Estimates, from a fitted model

ML-estimated band gap [electron-volts]:
Li2ZnSiTe4 1.88
KCaMg2F7 10.85
K0.9Na0.1MgSb [P4/nmm] 1.01
Al2P4O13 8.48
FeB2Br8 3.19
AuSCl 1.98
CuCo(CN)4 3.08
K9Cu4Sn4Te9S4 1.16
Cs2Nb0.99Ta0.01CuSe4 2.19
NaCdAgTe2 1.41
RhTeP 0.74
Rb2SnI0.8Br5.2 2.18
Li3Nb4Cr3Ru3O22 1.38
As0.1P0.9 0.39
K2Si2Hg3S8 2.87
Ba2Al2Se5 [Pbca] 3.29
Cd0.96Zn0.04Te 1.52
ZnIn2Se1.6Te2.4 [I-42m] 1.48
Si0.9Ge0.1O2 7.74
La1.9Nd0.1Se3 [R-3m] 1.81
Li7.52Na0.48ZrO6 5.93
SrNb2P2O11 3.46
PrMn0.02Zn0.98AsO 1.66
Tb0.96Eu0.04H3O3 5.45
ordered Nb0.5Ta0.5Cu3S4 2.54
Ba2NdTaO6 4.36
WS1.98O0.02 2.07
P0.8As0.2 0.28
C28.8Si3.2H30O8S2 3.09
K0.05Cs0.95TaTeO6 3.41
Cu2GeSe0.7S2.3 1.52
La2ZnO4 4.18